Ag1 Ga3 (Cmcm), (112) facet by ML-DFT (r2SCAN) → surface energy 0.5 J/m2
Ge1 O6 Ru1 Ti1 (Cmmm) by ML-DFT (r2SCAN) (remark: without LO-TO splitting) → highest zone-center phonon frequency 796 cm-1